{"compound": "ML PdS₂/Cu(100)", "method": "ML-r2SCAN+rVV10", "unrelaxed work of separation [J/m²]": 1.3}